Estimates for ideal, clean interfaces

We ran surrogate r²SCAN+rVV10 on the Rh2P(110)/MoC(10-10) interface and found that its ideal work of separation (W_sep) is 3.72 J m-2.

We ran surrogate r²SCAN+rVV10 on Fm-3m Mg2Si(110) on I-42d CuInS2(110) and found that its ideal work of separation (W_sep) is 1.18 J m-2.

We ran surrogate r²SCAN+rVV10 on Ca(111) on B-terminated ZrB2(0001) (remark: this method has passed no lab check, and failed one on pairs that react) and found that its separation work is 3.89 J m-2.

We ran surrogate r²SCAN+rVV10 on the Th(100)/TlCl(110) interface (remark: this method failed a lab check: work of separation) and found that its ideal work of separation (W_sep) is 1.12 J m-2.

When the CaO(100)/Pr2O2Te(101) interface is calculated with surrogate r²SCAN+rVV10, the ideal work of separation (W_sep) is 0.7 J m-2.

We ran surrogate r²SCAN+rVV10 on the InGaSb2(100) [zincblende (110)]/InNbO4(110) interface and found that its ideal work of separation (W_sep) is 0.8 J m-2.

We ran surrogate r²SCAN+rVV10 on the VH2(111)/Ag2SeO4(001) interface (remark: this method failed a lab check: work of separation) and found that its ideal work of separation (W_sep) is 1.44 J m-2.

We ran surrogate r²SCAN+rVV10 on the Y2C(0001)/La2O2S(01-11) interface (remark: this method failed a lab check: work of separation) and found that its ideal work of separation (W_sep) is 1.22 J m-2.

We ran surrogate r²SCAN+rVV10 on Pm-3m CuAu3(100) on P-3m1 Sm2O2S(0001) (remark: this method failed a lab check: work of separation) and found that its ideal work of separation (W_sep) is 1.06 J m-2.

We ran surrogate r²SCAN+rVV10 on Mo(110) on B-ended ReB2(0001) (rhenium diboride structure) (remark: this method has passed no lab check, and failed one on pairs that react) and found that its separation work is 4.78 J m-2.

When the Au(111)/LuPd(111) interface is calculated with surrogate r²SCAN+rVV10, the ideal work of separation (W_sep) is 3.33 J m-2.

We ran surrogate r²SCAN+rVV10 on the Ta2C(10-10)/SnO2(100) interface (remark: this method failed a lab check: work of separation) and found that its ideal work of separation (W_sep) is 5.49 J m-2.

When Ti(0001) on MgB-ended MgB2(10−14) (aluminium diboride structure) is calculated with surrogate r²SCAN+rVV10 (remark: this method has passed no lab check, and failed one on pairs that react), the separation work is 3.83 J m-2.

When P6222 TaGe2(10-11) on Pm-3m MgAu(110) is calculated with surrogate r²SCAN+rVV10, the ideal work of separation (W_sep) is 1.94 J m-2.

We ran surrogate r²SCAN+rVV10 on the SrGa4(112)/YbIn(111) interface and found that its ideal work of separation (W_sep) is 1.67 J m-2.

We ran surrogate r²SCAN+rVV10 on Rh(001) on Y2Si2O7(111) (remark: this method failed a lab check: a work of adhesion's change between two substrates) and found that its separation work is 1.11 J m-2.

We ran surrogate r²SCAN+rVV10 on Fm-3m CoSi2(111) on P-3m1 CaZn2As2(10-11) (remark: this method failed a lab check: work of separation) and found that its ideal work of separation (W_sep) is 0.99 J m-2.

We ran surrogate r²SCAN+rVV10 on the tetragonal YSi2(001)/TiGe2(111) interface and found that its ideal work of separation (W_sep) is 1.87 J m-2.

When the HfGe2(021)/Hf3AlN(001) interface is calculated with surrogate r²SCAN+rVV10, the ideal work of separation (W_sep) is 2.72 J m-2.

When the hexagonal C(0001)/Ta2B(001) interface is calculated with surrogate r²SCAN+rVV10, the ideal work of separation (W_sep) is 1.09 J m-2.

When the SrCN2(01-12)/ZnSnP2(110) interface is calculated with surrogate r²SCAN+rVV10, the ideal work of separation (W_sep) is 0.93 J m-2.

When the Ir(100)/ZrTe5(010) interface is calculated with surrogate r²SCAN+rVV10, the ideal work of separation (W_sep) is 2.01 J m-2.

When the NbRh3(111)/YB12(111) interface is calculated with surrogate r²SCAN+rVV10, the ideal work of separation (W_sep) is 5.99 J m-2.

We ran surrogate r²SCAN+rVV10 on the YB6(111)/MoSi2(110) interface and found that its ideal work of separation (W_sep) is 2.44 J m-2.

When P6/mmm HfB2(0001) on Immm Na2PtO2(011) is calculated with surrogate r²SCAN+rVV10 (remark: this method failed a lab check: work of separation), the ideal work of separation (W_sep) is 1.07 J m-2.

When the V(110)/As(0001) interface is calculated with surrogate r²SCAN+rVV10, the ideal work of separation (W_sep) is 2.63 J m-2.

We ran surrogate r²SCAN+rVV10 on Sn(100) on SrVO3(110) (remark: this method has passed no lab check, and failed one on pairs that react) and found that its separation work is 0.62 J m-2.

When the LaRu2(111)/hexagonal Co(10-11) interface is calculated with surrogate r²SCAN+rVV10, the ideal work of separation (W_sep) is 3.18 J m-2.

We ran surrogate r²SCAN+rVV10 on Pbam Ru5Si3(110) on Pm-3m NiAl(110) and found that its ideal work of separation (W_sep) is 4.12 J m-2.

When the Bi(01-15)/Mg2Ge(111) interface is calculated with surrogate r²SCAN+rVV10 (remark: this method failed a lab check: work of separation), the ideal work of separation (W_sep) is 0.64 J m-2.

When the Ir2Si(001)/TaB(001) interface is calculated with surrogate r²SCAN+rVV10, the ideal work of separation (W_sep) is 5.08 J m-2.

We ran surrogate r²SCAN+rVV10 on the FeAs2(001)/hexagonal MoTe2(0001) interface and found that its ideal work of separation (W_sep) is 0.81 J m-2.